| formula | space group | functional | result |
|---|---|---|---|
| Fe5AlB2 (101) surface | I4/mcm, No. 140 | ML-DFT-r2SCAN | WF 4.43 eV |
| Cs4KCuO3 | Immm | ML-DFT-r2SCAN | electron effective mass m* 0.81 m_0 |